Rough figures, taken from calculations and perturbed at random.

In approximate DFT (r2SCAN), the (+2/0) CTL above the VBM associated with a defect pair of a P substitutional on Si and an interstitial H atom in 3C-SiC is about 0.87 eV.
The approximate hybrid DFT (HSE06) number for the (+1/0) CTL above the VBM of Au on Si's site next to Sb on Si's site in diamond cubic Si (Fd-3m) is 0.0 eV.
This section concerns N on O's site next to Si on Hf's site in HfO2 (Pca21) (remark: N_O–Si_Hf(+4) has rearranged away from the named sites), whose (+4/+3) CTL above the VBM in approximate DFT (r2SCAN) is about 1.23 eV.
Approximate hybrid DFT (HSE06) predicts the (-1/-3) CTL above the VBM for a defect pair of a Mg substitutional on Ti and a Na substitutional on Sr in antiferrodistortive SrTiO₃ (remark: sensitive to the host's soft mode; the perfect host can distort, which the reference lacks; the host may rearrange around Mg_Ti–Na_Sr(-1)) to be 0.7 eV.
The (0/-2) CTL above the VBM obtained with approximate DFT (r2SCAN) for a defect pair of a N substitutional on O and an interstitial H atom in m-ZrO₂ is 3.13 eV.
Q: What is the approximate PBE0 (+1/0) CTL above the VBM for a defect pair of a B substitutional on Al and a Li substitutional on Al in AlN (remark: the host may rearrange around B_Al–Li_Al(+1))? A: 1.0 eV.
According to approximate DFT (r2SCAN), the (+7/+5) CTL above the VBM for a defect pair of a C substitutional on O and a Cl substitutional on O in corundum (Al₂O₃) (remark: C_O–Cl_O(+7) has rearranged away from the named sites; C_O–Cl_O(+7) may not be converged; C_O–Cl_O(+5) may not be converged; the host may rearrange around C_O–Cl_O(+5); the host may rearrange around C_O–Cl_O(+7)) equals about -0.28 eV.
The approximate PBE0 (+4/+1) CTL above the VBM for a defect pair of a S substitutional on O and the Zn vacancy in ZnO (remark: S_O–v_Zn(+4) can rearrange into a lower defect; S_O–v_Zn(+4) may not be converged; S_O–v_Zn can rearrange into a lower defect) is 1.33 eV.
The table lists the approximate DFT (r2SCAN) (0/-1) CTL above the VBM for Si vacancy in diamond cubic Si (Fd-3m) as about 0.29 eV.
Going by approximate PBE0, the (0/-1) CTL above the VBM for a Be substitutional on B in h-BN (P6₃/mmc) should be 1.08 eV.
The (0/-2) CTL above the VBM obtained with approximate DFT (r2SCAN) for a defect pair of an O substitutional on N and a Si substitutional on B in h-BN (remark: O_N–Si_B(-2) may not be converged) is 4.48 eV.
If approximate hybrid DFT (HSE06) is used for a defect pair of a Cu substitutional on Ga and antisite Ga on the As sublattice in GaAs (remark: Cu_Ga–Ga_As can rearrange into a lower defect), the resulting (-1/-2) CTL above the VBM is 0.55 eV.
Turning to C on B's site in h-BN (P63/mmc), the approximate PBE0 (+1/0) CTL above the VBM amounts to about 3.68 eV.
